{"compound": "Sc4GaGeN", "space_group": "Cmcm", "method": "ML-r2SCAN", "bandwidth of hyperbolic dispersion [eV]": 0.00}
{"compound": "Cu2SbSnSe4", "space_group": "I-42m", "method": "ML-r2SCAN+rVV10", "bandwidth of hyperbolic dispersion [eV]": 0.01}